Learned estimates of DFT results (not calculations):

At the ML-r²SCAN with hybrid band edges level, GaN with an amorphous Ho0.9Sc0.1O1.5 overlayer (remark: a learned potential made the glass; this method failed a lab check; 4f levels left out) shows a conduction band offset of Ho0.9Sc0.1O1.5 with respect to GaN of 1.31 eV.
According to ML-DFT (r2SCAN), a (10-14)-oriented rhombohedral TiZn2Sn3O surface in No. 167 has a vacuum work function of 4.21 eV.